Rough figures, taken from calculations and perturbed at random

wurtzite AlN (P63mc), 1NN complex of substitutional Ti on the Al site with the Li-on-Al substitution by approximate HSE06 → binding energy of the -1 complex 0.96 eV
monoclinic HfO2, Cu_i interstitial beside a Sn_Hf substitution by approximate HSE06 → reaction energy gain for Sn_Hf(0) + Cu_i(+1) → Sn_Hf–Cu_i(+1) 0.22 eV
4H-SiC (P63mc), F interstitial as a nearest neighbour of an extra C atom between lattice sites by approximate HSE06 → charge-conserving binding energy for C_i(-1) + F_i(-1) → C_i–F_i(-2) 0.45 eV